In the case of Zr₂Np₃, the room-temperature ML-estimated formation energy is -0.07 eV/atom.
In the case of UTe₂O₉, the room-temperature ML-estimated formation energy is -1.55 eV/atom.